Estimates from a network trained on simulations for real and hypothetical materials (not calculations)

At the ML-r2SCAN level, AgInSiS4 (space group I-4) shows an electron effective mass of 0.3 m_e.